| compound | space group | method | shear modulus [GPa] |
|---|---|---|---|
| MnSc₂BaS₅ | Cc | ML-r²SCAN+U+rVV10 | 30.9 |